Values estimated by a neural network for materials that may not exist (not first-principles results).

crystal; symmetry; theory; photon energy at which the direct absorption coefficient reaches 1 μm⁻¹ [eV]
Bi6MgO8(TeO4)2; C2; ML-r2SCAN shifted to the HSE06 gap+SOC; 3.45
monoclinic VTiZrO₆; P2/c; ML-r2SCAN+U shifted to the HSE06 gap; 2.85
monoclinic Ba₄GeAu₄SeS₇; C2/m; ML-r2SCAN+rVV10 shifted to the HSE06 gap; 2.50
monoclinic Sr₃Eu₂H₁₀; C2/m; ML-r2SCAN shifted to the HSE06 gap; 1.78
monoclinic ZnZr₃Ba₄H₂₂; P2₁; ML-r2SCAN shifted to the HSE06 gap; 3.64
monoclinic ScBiF₆; C2; ML-r2SCAN+rVV10 shifted to the HSE06 gap; 6.86
orthorhombic In₁₀CuNaS₁₆; Aem2; ML-r2SCAN shifted to the HSE06 gap; 1.74
orthorhombic MnYLi₂Na₂Cl₁₀; Pnma; ML-r2SCAN+U shifted to the HSE06 gap; 2.24
BaGaF5; Immm; ML-r2SCAN shifted to the HSE06 gap; 8.73
CdCl2·H2O; C2/m; ML-r2SCAN+rVV10 shifted to the HSE06 gap; 5.26
triclinic AgC₄SbH₃I; P1̄; ML-r2SCAN+rVV10 shifted to the HSE06 gap; 2.18
C12H9FOS2; P21; ML-r2SCAN+rVV10 shifted to the HSE06 gap; 3.21
monoclinic C₁₀H₁₆MnS₁₄; P2/m; ML-r2SCAN+rVV10 shifted to the HSE06 gap; 1.88
trigonal NdRb₃As₂O₆; P3̄m1; ML-r2SCAN shifted to the HSE06 gap; 4.94
orthorhombic B₃NS₃; Pnma; ML-r2SCAN shifted to the HSE06 gap; 3.75
γ-UNa₂F₆; -; ML-r2SCAN+U shifted to the HSE06 gap; 5.13